Machine-learning estimates, not calculations

Calculations on the Ag-on-Hf substitution with an extra C atom between lattice sites as its nearest neighbour in monoclinic HfO2 (P21/c) with ML-estimated HSE06 yield a fixed-charge binding energy (q = +1) of 4.14 eV.
Calculations on the first-neighbour pair formed by a single I atom replacing Ge and interstitial Cu in alpha-Ge with ML-estimated HSE06 yield a binding energy (positive if they attract) (between neutral defects) of 0.42 eV.